formula  case  theory  work function φ [eV]
FeB-type thorium monosilicide  (210) surface  ML-r2SCAN  3.3